ML-r²SCAN+rVV10 with HSE06 band edges predicts that Amm2 BaTiO3(010) on Pnna BiTaO4(010) has a VBM of the film relative to the substrate of -0.5 eV.

ML-r²SCAN+rVV10 with HSE06 band edges predicts that tetragonal LaOF (001)/cubic CrN (100) has a VBM of the film relative to the substrate of -2.6 eV.

ML-r²SCAN+rVV10 with HSE06 band edges gives cubic SiC<sub>2</sub>N<sub>4</sub> (100)/rhombohedral RbLuSe<sub>2</sub> (10-11) a VBM of the film relative to the substrate of -1.8 eV.

ML-r²SCAN+rVV10 with HSE06 band edges predicts that I4/mmm SrO2(001) on P42/mmc PtS(112) has a VBM of the film relative to the substrate of -1.5 eV.

ML-r²SCAN+rVV10 with HSE06 band edges gives β-In<sub>2</sub>S<sub>3</sub> (001)/rhombohedral Al<sub>2</sub>O<sub>3</sub> (0001) a VBM of the film relative to the substrate of 1.2 eV.

ML-r²SCAN+rVV10 with HSE06 band edges predicts that cubic Ba<sub>2</sub>MgWO<sub>6</sub> (110)/rhombohedral Ba<sub>3</sub>Nb<sub>2</sub>O<sub>8</sub> (01-12) has a VBM of the film relative to the substrate of 0.5 eV.

ML-r²SCAN+rVV10 with HSE06 band edges predicts that rhombohedral Ba<sub>2</sub>NF (0001)/tetragonal Si<sub>3</sub>Ge (210) [diamond structure (310)] has a VBM of the film relative to the substrate of -0.3 eV.

ML-r²SCAN+rVV10 with HSE06 band edges gives P4/nmm NaMgAs(001) on I-4 BPO4(100) a VBM of the film relative to the substrate of 7.0 eV.

ML-r²SCAN+rVV10 with HSE06 band edges predicts that R-3m MgB9N(0001) on P21/c Bi2O3(010) has a VBM of the film relative to the substrate of 1.2 eV.

ML-r²SCAN+rVV10 with HSE06 band edges predicts that monoclinic Cu<sub>2</sub>GeSe<sub>3</sub> (010)/tetragonal CdZnTe<sub>2</sub> (100) [zincblende (110)] has a VBM of the film relative to the substrate of 0.3 eV.

ML-r²SCAN+rVV10 with HSE06 band edges predicts that Fm-3m CsF(110) on Pbam PbZrO3(001) has a VBM of the film relative to the substrate of -2.7 eV.

ML-r²SCAN+rVV10 with HSE06 band edges predicts that monoclinic ZrSe<sub>3</sub> (001)/monoclinic As<sub>2</sub>Se<sub>3</sub> (010) has a VBM of the film relative to the substrate of -0.2 eV.